Machine-learning estimates, not calculations

monoclinic HfO₂ in P2₁/c, defect pair of a vanadium interstitial defect and a nickel interstitial defect; ML-predicted HSE (remark: shallow levels aren't counted); (1+/0) defect level above the top of the valence band 3.97 eV